# Output of a DFT surrogate for known or invented materials (not calculations)

We ran ML-r2SCAN, quasi-harmonic to first order on Nb₃VC₂P₂ (P3m1) and found that its mean linear thermal expansion coefficient at 300 K from r2SCAN is 6.4 ppm/K.

We ran ML-r2SCAN meta-GGA on Mg₂Rh₄InSn (P4/mmm) and found that its estimated bandgap is 0.00 eV.

We ran ML-r2SCAN with HSE06 band edges on Mo2N on ZnO(000-1) (remark: this method failed a lab check) and found that its n-type Schottky barrier is 0.28 eV.

When single-layer GaSe/TiN(110) is calculated with ML-r2SCAN+rVV10, the work of adhesion W_adh for rigid separation is 1.57 J m-2.